ML estimates for possibly hypothetical materials

With ML-r2SCAN+rVV10 with HSE06 band edges, we obtain for 1L HfSe2/Ru(10-11) (remark: this method failed a lab check) a φBn of 0.29 eV.
Calculations on ZrC(110) (rock salt structure) with an Au(001) overlayer with ML-r2SCAN+rVV10 (remark: this method failed a lab check) yield a reversible work per unit area to separate the interface into two free surfaces of 3.02 J m-2.